Estimates for ideal, clean interfaces

At the surrogate r²SCAN+rVV10 level, scandium(0001)/dinickel silicide (210) (Co2Si structure) (remark: this method has passed no lab check, and failed one on pairs that react) shows a reversible work per unit area to separate the interface into two free surfaces of 3.74 J/m².
According to surrogate r²SCAN+rVV10, aluminum(100) on a Co2MnAl(111) substrate has a work per unit area to separate the interface into two free surfaces of 4.23 J/m².
According to surrogate r²SCAN+rVV10, Cm ScAl3N4(010) [wurtzite (11-20)] on P2/c YTaO4(001) has a work per unit area to separate the interface into two free surfaces of 2.79 J/m².
According to surrogate r²SCAN+rVV10, tungsten carbide (10-10) on a titanium aluminide (110) substrate has a work per unit area to separate the interface into two free surfaces of 5.05 J/m².
At the surrogate r²SCAN+rVV10 level, Pd2B(010) on a NbRh3(100) substrate shows a work per unit area to separate the interface into two free surfaces of 4.02 J/m².
At the surrogate r²SCAN+rVV10 level, P6/mmm LaCu2(0001) on P6322 BaAl2O4(0001) (remark: this method failed a lab check: work of separation) shows a work per unit area to separate the interface into two free surfaces of 1.61 J/m².
At the surrogate r²SCAN+rVV10 level, AgMg(110)/tantalum disilicide (10−11) (C40 structure) (remark: this method has passed no lab check, and failed one on pairs that react) shows a reversible work per unit area to separate the interface into two free surfaces of 2.21 J/m².
At the surrogate r²SCAN+rVV10 level, Pm-3m ScPd3(100) on Pm-3m TiRu(100) shows a work per unit area to separate the interface into two free surfaces of 4.47 J/m².
At the surrogate r²SCAN+rVV10 level, Cmce Ga(001) on R-3m KYS2(10-14) (remark: this method failed a lab check: work of separation) shows a work per unit area to separate the interface into two free surfaces of 0.58 J/m².
At the surrogate r²SCAN+rVV10 level, K(110) on CaZrO3(001) (orthorhombic perovskite structure) (remark: this method failed a lab check: a work of adhesion's change between two substrates) shows a reversible work per unit area to separate the interface into two free surfaces of 0.47 J/m².
At the surrogate r²SCAN+rVV10 level, PdCoO2(0001) on a Ba3P2O8(0001) substrate (remark: this method failed a lab check: work of separation) shows a work per unit area to separate the interface into two free surfaces of 1.07 J/m².
According to surrogate r²SCAN+rVV10, palladium(110) on a ZrRu(110) substrate has a work per unit area to separate the interface into two free surfaces of 4.37 J/m².
According to surrogate r²SCAN+rVV10, Pm-3m MgPd(110) on P-3m1 Ta2C(01-11) has a work per unit area to separate the interface into two free surfaces of 2.64 J/m².
At the surrogate r²SCAN+rVV10 level, magnesium silicon arsenide (001) on a tellurium(10-10) substrate shows a work per unit area to separate the interface into two free surfaces of 0.87 J/m².
At the surrogate r²SCAN+rVV10 level, NdPt2(100) on an aluminum(100) substrate shows a work per unit area to separate the interface into two free surfaces of 3.57 J/m².
According to surrogate r²SCAN+rVV10, Nb3Te(100) on a hafnium trisulfide (001) substrate (remark: this method failed a lab check: work of separation) has a work per unit area to separate the interface into two free surfaces of 2.32 J/m².
At the surrogate r²SCAN+rVV10 level, strontium fluoride (111) on a Cs2Se3(110) substrate shows a work per unit area to separate the interface into two free surfaces of 0.23 J/m².
According to surrogate r²SCAN+rVV10, Ba2NF(0001) on a BaCu2Se2(100) substrate has a work per unit area to separate the interface into two free surfaces of 0.85 J/m².
At the surrogate r²SCAN+rVV10 level, TmIn3(111) on a sodium iodide (100) substrate (remark: this method failed a lab check: work of separation) shows a work per unit area to separate the interface into two free surfaces of 0.38 J/m².
At the surrogate r²SCAN+rVV10 level, HfMo2(111) on a titanium trisulfide (10-1) substrate (remark: this method failed a lab check: work of separation) shows a work per unit area to separate the interface into two free surfaces of 4.03 J/m².
At the surrogate r²SCAN+rVV10 level, zirconium nitride (100) on a calcium sulfide (100) substrate (remark: this method failed a lab check: work of separation) shows a work per unit area to separate the interface into two free surfaces of 0.69 J/m².
According to surrogate r²SCAN+rVV10, copper(001)/gallium oxide (0001) (corundum structure) (remark: this method failed a lab check: a work of adhesion's change between two substrates) has a reversible work per unit area to separate the interface into two free surfaces of 1.43 J/m².
At the surrogate r²SCAN+rVV10 level, Nb2Se9(001) on a barium zirconate (100) substrate shows a work per unit area to separate the interface into two free surfaces of 0.39 J/m².
At the surrogate r²SCAN+rVV10 level, cerium(001)/Ta-terminated tantalum diboride (0001) (aluminium diboride structure) (remark: this method has passed no lab check, and failed one on pairs that react) shows a reversible work per unit area to separate the interface into two free surfaces of 3.52 J/m².
At the surrogate r²SCAN+rVV10 level, vanadium(100) on a silver subfluoride (01-11) substrate shows a work per unit area to separate the interface into two free surfaces of 3.12 J/m².
According to surrogate r²SCAN+rVV10, zinc germanium arsenide (101) on a manganese dioxide (110) substrate has a work per unit area to separate the interface into two free surfaces of 1.15 J/m².
According to surrogate r²SCAN+rVV10, LaZn(100) on a niobium ditelluride (20-1) substrate has a work per unit area to separate the interface into two free surfaces of 1.88 J/m².
At the surrogate r²SCAN+rVV10 level, A15 tungsten(111) on an actinium oxide (0001) substrate (remark: this method failed a lab check: work of separation) shows a work per unit area to separate the interface into two free surfaces of 2.8 J/m².
At the surrogate r²SCAN+rVV10 level, NdHg(110) on a Pt5Se4(001) substrate shows a work per unit area to separate the interface into two free surfaces of 2.34 J/m².
At the surrogate r²SCAN+rVV10 level, copper tantalum telluride (110) on an indium arsenide (110) substrate shows a work per unit area to separate the interface into two free surfaces of 0.63 J/m².
According to surrogate r²SCAN+rVV10, cadmium(0001)/strontium molybdate(IV) (110) (cubic perovskite structure) (remark: this method has passed no lab check, and failed one on pairs that react) has a reversible work per unit area to separate the interface into two free surfaces of 0.79 J/m².
At the surrogate r²SCAN+rVV10 level, sodium(110) on a ditantalum boride (001) substrate shows a work per unit area to separate the interface into two free surfaces of 1.42 J/m².